formula, symmetry, system, theory, remark, result
Ag16PbHf7O24, P1, (1-11) surface, ML-r²SCAN, -, surface energy per unit area 0.84 J/m^2
BaAl2O(BO3)2, R32, "K_Ba, defect formation energy minimized over growth conditions", ML-r²SCAN with HSE06 band edges, further charges may be stable, energy of defect formation with the Fermi level at the gap centre 0.13 eV